Estimated by a model fitted to DFT

Task: estimate the surrogate r2SCAN+rVV10 result for P63/m Nb3S4(10-10) on P42/mnm RuO2(110).
Answer: interface separation energy 2.3 J m-2

Task: estimate the surrogate r2SCAN+rVV10 result for Fm-3m Ag(100) on I41md TaP(001).
Answer: interface separation energy 2.97 J m-2

Q: What does surrogate r2SCAN+rVV10 give for Fm-3m ZrC(100) on I4/mmm In(110)?
A: The interface separation energy is 1.67 J m-2.

Task: estimate the surrogate r2SCAN+rVV10 result for rhombohedral InF₃(0001) on an orthorhombic Al₄CO₄(110) substrate.
Answer: interface separation energy 1.64 J m-2

Task: estimate the surrogate r2SCAN+rVV10 result for cubic HoS(100) on an orthorhombic NiSb₂(010) substrate.
Answer: interface separation energy 1.18 J m-2

Task: estimate the surrogate r2SCAN+rVV10 result for tetragonal V₃S(110) on a cubic MgAg(110) substrate.
Answer: interface separation energy 2.01 J m-2

Task: estimate the surrogate r2SCAN+rVV10 result for Sr(001) on a NiSi(210) substrate (remark: this method has passed no lab check, and failed one on pairs that react).
Answer: work of interfacial separation per unit area 2.23 J m-2

Task: estimate the surrogate r2SCAN+rVV10 result for cubic HfMo₂(111) on a cubic Rh₂P(100) substrate.
Answer: interface separation energy 5.78 J m-2